# Neural-network predictions for materials that may not exist

Within ML-r2SCAN+rVV10, Ga4MgSb4Se (Cm) is found to have an estimated direct band gap of 0.8 eV.

Lu4N2O3 (C2/m) was studied in ML-DFT-r2SCAN, where its estimated direct band gap equals 2.3 eV.

MgAlO4 (P21/c) was studied in ML-DFT-r2SCAN, where its estimated direct band gap equals 2.7 eV.

C4H8AgBF4O2 (P-1) was studied in ML-DFT-HSE06, where its estimated direct band gap equals 5.4 eV.

Within ML-r2SCAN+rVV10, FrNaTl2Ag2I2Cl8 (P-1) is found to have an estimated direct band gap of 0.9 eV.

MnRuLi2O6 (P2/c) was studied in ML-DFT-HSE06, where its estimated direct band gap equals 1.3 eV.

C22I24O4S2 (P-1) was studied in ML-r2SCAN+rVV10, where its estimated direct band gap equals 2.1 eV.

Within ML-r2SCAN+U, TiCu2O4 (I4_1/a) is found to have an estimated direct band gap of 1.4 eV.

ErSc2Si3B3O15 (P-1) was studied in ML-r2SCAN+rVV10 (remark: 4f levels left out), where its estimated direct band gap equals 5.2 eV.

Within ML-r2SCAN+U, CeAg2RbBr6 (R3) is found to have an estimated direct band gap of 2.1 eV.

BeCr2S4 (Fd-3m) was studied in ML-DFT-r2SCAN, where its estimated direct band gap equals 1.5 eV.

Within ML-r2SCAN+rVV10, Sb12PtBr12 (P1) is found to have an estimated direct band gap of 1.1 eV.

W2CrSrO8 (P2_1) was studied in ML-DFT-HSE06, where its estimated direct band gap equals 2.0 eV.

Within ML-DFT-r2SCAN, MgSc2S4 (magnesium scandium sulfide) (Pnma) is found to have an estimated direct band gap of 2.1 eV.

Within ML-DFT-r2SCAN, DyCaCsSe3 (P2_1/m) (remark: 4f levels left out) is found to have an estimated direct band gap of 2.5 eV.

Within ML-DFT-HSE06, Cr2SnO4 (P2_12_12) is found to have an estimated direct band gap of 2.5 eV.